Estimated by a model fitted to DFT

Compound	Method	Remark	Work of separation [J/m²]
Pnma PdSi(101) on P63/mmc Co(10-10)	surrogate r2SCAN+rVV10	-	3.43
Imm2 Cu2GeTe3(121) on P3221 SiO2(01-11)	surrogate r2SCAN+rVV10	this method failed a lab check: work of separation	0.88
Fm-3m Co(111) on Cmc21 MoP2(021)	surrogate r2SCAN+rVV10	-	3.31
P6/mmm BaAg5(0001) on Fm-3m KI(100)	surrogate r2SCAN+rVV10	this method failed a lab check: work of separation	0.41
CaMg2N2 (0001) with a Ni3Si (110) overlayer	surrogate r2SCAN+rVV10	this method failed a lab check: work of separation	2.12
TiAl (101) with a CuAl2 (211) overlayer	surrogate r2SCAN+rVV10	-	3.1
P4/nmm SrTiN2(001) on R-3c LaAlO3(01-12)	surrogate r2SCAN+rVV10	-	1.12
tetragonal ZrO2 (001) with a SrHCl (001) overlayer	surrogate r2SCAN+rVV10	-	0.26
P6/mmm NbAu2(10-10) on I4/mmm NbGa3(101)	surrogate r2SCAN+rVV10	-	4.2
I41/amd Sn(100) on Fd-3m LiGa(100)	surrogate r2SCAN+rVV10	-	1.14
SrCO3 (101) with a NiSi (001) overlayer	surrogate r2SCAN+rVV10	this method failed a lab check: work of separation	0.76
R-3m KPrO2(0001) on Fm-3m Cs2GeF6(110)	surrogate r2SCAN+rVV10	-	0.35
HfSiS (001) with a Zr9S2 (001) overlayer	surrogate r2SCAN+rVV10	-	2.07
P63/mmc Zr(10-11) on Im-3m Na(110)	surrogate r2SCAN+rVV10	-	1.23
CuSe2 (101) with a fcc Co (111) overlayer	surrogate r2SCAN+rVV10	-	2.44
P63/mmc Ti3SiC2(0001) on I4/mmm OsAl2(001)	surrogate r2SCAN+rVV10	this method failed a lab check: work of separation	3.72
Hf (0001)/V-terminated VB2 (0001) interface	surrogate r2SCAN+rVV10	this method has passed no lab check, and failed one on pairs that react	4.72
Pm-3m LaSn3(111) on Pnma SrZnO2(001)	surrogate r2SCAN+rVV10	this method failed a lab check: work of separation	1.6
Ca2V2O7 (001) with a Nb5N6 (0001) overlayer	surrogate r2SCAN+rVV10	this method failed a lab check: work of separation	2.26
R3m NiS(02-21) on Fm-3m Ni(100)	surrogate r2SCAN+rVV10	-	2.9
Be(0001) on NaTaO3(001) (orthorhombic perovskite structure)	surrogate r2SCAN+rVV10	this method failed a lab check: a work of adhesion's change between two substrates	0.88
Al(001) on Ca-ended CaZrO3(010) (orthorhombic perovskite structure)	surrogate r2SCAN+rVV10	this method failed a lab check: a work of adhesion's change between two substrates	1.23
Rh2P (111) with a Li (111) overlayer	surrogate r2SCAN+rVV10	-	2.39
P6/mmm TiB2(10-11) on P63/mmc ScTe(10-10)	surrogate r2SCAN+rVV10	-	1.27
Pb (001)/OsB2 (210) interface	surrogate r2SCAN+rVV10	this method has passed no lab check, and failed one on pairs that react	1.54
Gd2Ti2O7 (100) with a cubic NbN (100) overlayer	surrogate r2SCAN+rVV10	this method failed a lab check: work of separation	1.63
P63/mmc Os(10-10) on Im-3m Ta(110)	surrogate r2SCAN+rVV10	-	6.6
Pb (001)/TiAl-terminated Ti3AlC (001) interface	surrogate r2SCAN+rVV10	this method has passed no lab check, and failed one on pairs that react	1.6
Si2CN4 (100) with a Cs2P3 (001) overlayer	surrogate r2SCAN+rVV10	-	0.3
AgMg (110)/B-terminated ScB2 (0001) interface	surrogate r2SCAN+rVV10	this method has passed no lab check, and failed one on pairs that react	3.24
SrF2 (110) with a Fe (111) overlayer	surrogate r2SCAN+rVV10	this method failed a lab check: work of separation	0.57
I-42d AgInS2(110) on P-3m1 SrMg2Sb2(0001)	surrogate r2SCAN+rVV10	-	0.9